{"compound": "rhombohedral germanium telluride (11-20) with a red lead (100) overlayer", "method": "ML-r²SCAN+rVV10 with HSE06 band edges", "valence band lineup (Pb3O4 measured from GeTe) [eV]": -1.75}
{"compound": "triclinic MnV4O12", "space_group": "P1", "system": "at a temperature of 300 K", "method": "ML-r2SCAN meta-GGA", "phonon thermal conductivity of the isotopically pure crystal [W/(m K)]": 3.04}
{"compound": "Mo3PdPt4S17", "space_group": "C2/m", "method": "ML-BEEF-vdW", "estimated band gap Eg [eV]": 0.06}
{"compound": "interface between crystalline palladium and a-HfO2", "method": "ML-r2SCAN meta-GGA", "remark": "a learned potential made the glass; this method failed a lab check", "EWF [eV]": 5.17}
{"compound": "tetragonal CaRh2Sb2", "space_group": "P4/nmm", "system": "(001) surface", "method": "ML-r2SCAN meta-GGA", "surface energy γ [J/m²]": 0.90}
{"compound": "zinc(0001) bonded to lithium phosphate (010)", "method": "ML-r²SCAN+rVV10", "remark": "this method failed a lab check", "work of separation (WoS) [J/m²]": 0.42}
{"compound": "orthorhombic CClF3 (Freon 13)", "space_group": "Cmce", "method": "ML-r2SCAN meta-GGA", "high-frequency dielectric constant ε∞ (r2SCAN)": 2.02}
{"compound": "monoclinic MgAlVO4", "space_group": "P21", "system": "at a temperature of 300 K", "method": "ML-r²SCAN+U", "phonon thermal conductivity of the isotopically pure crystal [W/(m K)]": 17.3}
{"compound": "amorphous Si5C13Te70Se12", "method": "an ML model of a learned potential", "mass density ρm [g cm⁻³]": 5.06}
{"compound": "monoclinic Cu4O", "space_group": "C2/c", "method": "ML-r2SCAN meta-GGA", "remark": "without LO-TO splitting", "top zone-centre optical mode [cm⁻¹]": 552}
{"compound": "face-centered cubic metallic silver", "system": "dilute Sn impurity", "method": "ML-r2SCAN meta-GGA", "enthalpy of solution from the pure element [eV]": 0.04}
{"compound": "hexagonal Bi (elemental bismuth)", "space_group": "P63/mmc", "system": "dilute Ru impurity", "method": "ML-r2SCAN meta-GGA", "enthalpy of solution from the pure element [eV]": 2.35}
{"compound": "Ba2BiPdO6", "space_group": "P-1", "system": "(111) surface, from the bulk band edges", "method": "ML-HSE06 hybrid DFT", "E_vac − E_VBM [eV]": 5.37}
{"compound": "AgIn5Ga2", "space_group": "Cmcm", "method": "ML-r2SCAN meta-GGA", "heat of formation [eV atom⁻¹]": 0.07}
{"compound": "orthorhombic MgB4O7 (magnesium tetraborate)", "space_group": "Cmcm", "system": "at a temperature of 300 K", "method": "ML-r2SCAN meta-GGA", "phonon thermal conductivity of the isotopically pure crystal [W/(m K)]": 36}
{"compound": "half-Heusler TmNiSb", "system": "(110) surface", "method": "ML-r²SCAN+rVV10", "remark": "4f levels left out", "E_vac − E_VBM [eV]": 3.82}
{"compound": "barium hydride chloride (001)/NaNdS2(0001) (R-3m)", "method": "ML-r²SCAN+rVV10", "remark": "this method failed a lab check", "work of interfacial separation [J/m²]": 0.33}
{"compound": "NaCuS", "space_group": "P4/nmm", "system": "neutral Na vacancy, Na-rich", "method": "ML-r2SCAN meta-GGA", "defect formation enthalpy ΔHf [eV]": 1.32}
{"compound": "monoclinic Sr2SiSe4", "space_group": "P21/m", "system": "(011) surface, from the bulk band edges", "method": "ML-HSE06 hybrid DFT", "E_vac − E_VBM [eV]": 5.06}
{"compound": "rhodium(111) bonded to tantalum pentoxide (100)", "method": "ML-r²SCAN+rVV10 with HSE06 band edges", "n-type SBH [eV]": 1.21}
{"compound": "hexagonal Mg2RuGe", "space_group": "P63/mmc", "system": "(0001) surface", "method": "an ML model of the study of adsorption in HSE06+D4 (starting from r²SCAN's structures)", "ΔE_Cl* (HSE06+D4) [eV]": -2.12}
{"compound": "4H silicon carbide (11-20) with an antimony telluride (0001) overlayer", "method": "ML-r²SCAN+rVV10 with HSE06 band edges", "valence band lineup (Sb2Te3 measured from SiC) [eV]": 1.09}
{"compound": "tetragonal NiAgCu2", "space_group": "P4mm", "method": "ML-r2SCAN meta-GGA", "ħω_p [eV]": 6.21}
{"compound": "triclinic NiAsO2", "space_group": "P1", "method": "ML-r²SCAN+U", "shear modulus [GPa]": 38.4}
{"compound": "monoclinic CaMg(O2)2", "space_group": "C2", "system": "Te_O", "method": "ML-HSE06 hybrid DFT", "remark": "further charges may be stable", "(+/0) CTL above the VBM [eV]": 1.62}
{"compound": "monoclinic KBiCuCl6", "space_group": "C2", "system": "(51-1) surface", "method": "ML-r²SCAN+rVV10", "E_vac − E_VBM [eV]": 6.99}
{"compound": "orthorhombic V5MoPdRu5W", "space_group": "Cmc21", "method": "ML-r2SCAN meta-GGA", "heat of formation [eV atom⁻¹]": -0.21}
{"compound": "a-Al0.9Ta0.1O1.16N0.29 on indium antimonide", "method": "ML-r²SCAN with hybrid band edges", "remark": "a learned potential made the glass; this method failed a lab check", "conduction-band offset ΔEc (barrier for electrons) [eV]": 3.15}
{"compound": "tetragonal HfGeVO6", "space_group": "P42nm", "method": "ML-r²SCAN+U", "estimated band gap Eg [eV]": 1.63}
{"compound": "scheelite-type potassium metaperiodate", "system": "V_O", "method": "ML-HSE06 hybrid DFT", "remark": "further charges may be stable", "(+/0) CTL above the VBM [eV]": 1.17}
{"compound": "silver thiophosphate (010) with a cubic germanium telluride (111) overlayer", "method": "ML-r²SCAN+rVV10 with HSE06 band edges", "valence band lineup (GeTe measured from Ag3PS4) [eV]": 1.50}
{"compound": "triclinic Ba3Li21TeRh2O15", "space_group": "P1", "method": "ML-r2SCAN meta-GGA", "remark": "without LO-TO splitting", "top zone-centre optical mode [cm⁻¹]": 690}